Machine-learning estimates, not calculations

A nearest-neighbor Ca_Hf–N_i pair in monoclinic hafnium(IV) oxide was studied in ML-HSE (remark: shallow levels aren't counted), where its (-/3-) CTL above the VBM equals 3.22 eV.
A nearest-neighbor Zn_Ga–Cl_i pair in wurtzite gallium mononitride was studied in surrogate HSE (remark: shallow levels aren't counted), where its (-/2-) CTL below the CBM equals 0.03 eV.
A nearest-neighbor Ti_Ga–Zn_Ga pair in indium gallium zinc oxide (InGaZnO4) (P2/m) (chemically ordered alloy) was studied in ML-HSE, where its pair binding energy (Ti_Ga^{•} + Zn_Ga^{×} → (Ti_Ga–Zn_Ga)^{•}, energy released on pairing) equals 0.14 eV.
Within ML-HSE, Cl on O's site next to Nb on Al's site in alpha-Al2O3 (R-3c) is found to have a pair binding energy (Fermi energy at the conduction band edge, energy released on pairing) of 1.49 eV.
A nearest-neighbor Ca_Cu–Li_i pair in cuprite red copper oxide was studied in estimated HSE, where its pair binding energy (Fermi energy at the valence band edge, energy released on pairing) equals -2.65 eV.
A nearest-neighbor S_O–Sn_La pair in hexagonal lanthanum sesquioxide (P-3m1) was studied in surrogate HSE, where its pair binding energy (neutral defects, energy released on pairing) equals 0.98 eV.
Within surrogate HSE, a nearest-neighbor Al_C–B_C pair in 4H-carborundum is found to have a pair binding energy (Al_C^{•} + B_C′ → (Al_C–B_C)^{×}, energy released on pairing) of 1.15 eV.
A nearest-neighbor Zn_W–K_i pair in 2H-tungsten(IV) sulfide (P63/mmc) was studied in ML-HSE, where its pair binding energy (Fermi energy at the valence band edge, energy released on pairing) equals 0.49 eV.